Estimates, from a fitted model

Columns: ML-estimated highest phonon frequency [cm^-1]; ML-estimated Debye temperature [K]; ML-estimated formation energy [eV/atom]; ML-estimated thermal conductivity k [W/(m K)]
Cr0.03Nb0.97I5, 233 110 -0.46 0.75
ScLiSe2, 321 300 -1.8 2.61
GaN0.61P0.39 (No. 186), 630 520 -0.54 22.5
Sc0.34In1.66Te3, 233 170 -0.56 0.73
FeBiP2, 447 300 -0.19 4.34
La6N3BrO4, 625 300 -2.8 2.33
GeCu2, 243 320 -0.03 58
PtRb2F4, 511 190 -2.3 1.11
cesium hexafluorostannate, 564 170 -3.0 1.68
Mo3Li2O10 (No. 15), 980 330 -2.1 3.09
iron(III) iodide, 214 120 -0.30 1.11
Ni2As2Se5S, 353 210 -0.27 1.93
Mg3.7Zn0.3P6ON12, 1187 750 -1.1 10.1
Al2GeBi3SbO11, 893 330 -2.0 1.38
ReRb2H9, 2013 200 -0.24 1.65
PtCr2S4, 383 320 -0.76 3.45
C6N, 1849 820 0.15 76
ReCeP4, 454 400 -0.8 4.49
MgGa10B2As2C8, 1059 450 0.05 4.84
NaPSi2O6 (No. 15), 1240 530 -2.8 2.98
SnCa4H4, 818 400 -0.64 2.34
PSe4Ag3, 409 160 -0.17 0.328
AgLaTe2O8, 788 330 -1.7 1.92
RhAgSe2, 231 190 -0.35 1.25
K2LiSc0.99Nb0.01F6, 517 420 -3.6 2.49
Sn0.7Ge0.3Se (No. 62), 208 190 -0.41 1.00
Pb2Al2O7, 789 440 -2.0 4.66
Bi3Ce2Na3Cl2O8, 657 280 -2.3 1.32
AuBrF4, 595 150 -1.0 1.06
ZrAs1.5P0.5, 341 410 -1.0 6.2
NaTb0.96Gd0.04S2, 266 310 -2.1 2.71
BaB2, 826 370 -0.17 15.4